# Machine-learning estimates for real and hypothetical materials

Pd₅B₂/O-terminated diamond(001) metal-semiconductor junction by ML-r²SCAN -> interfacial energy -0.91 J/m^2
Zr2Ag on Ga2AsSb(110) by ML-r²SCAN -> interfacial energy -0.79 J/m^2
HfRu/AlSb(001) metal-semiconductor junction by ML-r²SCAN -> interfacial energy 0.98 J/m^2
NiSi₂/AlGaN₂(000-1) metal-semiconductor junction by ML-r²SCAN -> interfacial energy 1.14 J/m^2
Cr/AlGaAs₂(110) metal-semiconductor junction by ML-r²SCAN -> interfacial energy 1.71 J/m^2
Ni₂P/β-Ga₂O₃(001) metal-semiconductor junction by ML-r²SCAN -> interfacial energy 1.41 J/m^2
PdGa/N-terminated diamond(111) metal-semiconductor junction by ML-r²SCAN -> interfacial energy 4.61 J/m^2
AuAl₂/Si(111) metal-semiconductor junction by ML-r²SCAN -> interfacial energy 0.89 J/m^2
V₂B₃/ZnS(110) metal-semiconductor junction by ML-r²SCAN -> interfacial energy 1.94 J/m^2
ZrB₂/Si(110) metal-semiconductor junction, with S segregated at the interface by ML-r²SCAN -> interfacial energy 1.34 J/m^2
TaNi2Ga on BAs(110) by ML-r²SCAN -> interfacial energy 1.24 J/m^2
Au₂Pb/AlGaN₂(000-1) metal-semiconductor junction by ML-r²SCAN -> interfacial energy 1.63 J/m^2